A fitted model's guesses for real and hypothetical materials.

Q: What does ML-r2SCAN with HSE06 band edges give for N on Te's site in Be5Te3Se2 [I-4m2] (remark: further charges may be stable)?
A: The acceptor ionization energy (1-/0) is 0.09 eV.

Q: What does ML-HSE06 hybrid DFT give for an As_Si center in pectolite (NaCa2Si3O9H) (remark: further charges may be stable)?
A: The acceptor ionization energy (1-/0) is 3.93 eV.

Q: What does ML-r2SCAN with HSE06 band edges give for a Pt_O center in orthorhombic calcium selenate (CaSeO4) [#62] (remark: further charges may be stable)?
A: The acceptor ionization energy (1-/0) is 4.14 eV.

Q: What does ML-HSE06 hybrid DFT give for a Bi_Ta center in tetragonal TaBiSr2O6 [#87] (remark: further charges may be stable)?
A: The acceptor ionization energy (1-/0) is 0.46 eV.

Q: What does ML-HSE06 hybrid DFT give for a V_Cu center in tetragonal AlZn2CuSe4 [#121] (remark: further charges may be stable)?
A: The acceptor ionization energy (1-/0) is 0.08 eV.

Q: What does ML-HSE06 hybrid DFT give for an O_S center in monoclinic MgAg2SiSe3S [#8] (remark: further charges may be stable)?
A: The acceptor ionization energy (1-/0) is 1.89 eV.

Task: estimate the ML-r2SCAN with HSE06 band edges result for a N_S center in rhombohedral AlZnAsS [#160] (remark: further charges may be stable).
Answer: acceptor ionization energy (1-/0) 0.05 eV

Task: estimate the ML-r2SCAN with HSE06 band edges result for Si on P's site in InP [F-43m] (remark: further charges may be stable).
Answer: acceptor ionization energy (1-/0) 0.17 eV

Task: estimate the ML-DD-RSH-CAM result for a F_Al center in orthorhombic Al2Sr5F16 [#68] (remark: further charges may be stable).
Answer: acceptor ionization energy (1-/0) 4.97 eV

Q: What does ML-HSE06 hybrid DFT give for a F_i center in triclinic Al2H3F3 [#1] (remark: further charges may be stable)?
A: The acceptor ionization energy (1-/0) is 2.00 eV.

Task: estimate the ML-HSE06 hybrid DFT result for a Br_O center in orthorhombic AlZnON [#26] (remark: further charges may be stable).
Answer: acceptor ionization energy (1-/0) 3.62 eV

Task: estimate the ML-r2SCAN+rVV10 with HSE06 band edges result for N on Te's site in CdBeTe2 [Pmc21] (remark: further charges may be stable).
Answer: acceptor ionization energy (1-/0) 0.04 eV